Surrogate-model predictions for known or invented materials (not first-principles results)

According to ML-DFT (r2SCAN), CuTa4C (P213) has a shear modulus of 96 GPa.
According to ML-hybrid DFT (HSE06), Cs2CaI6 (R3) has a predicted band gap of 2.63 eV.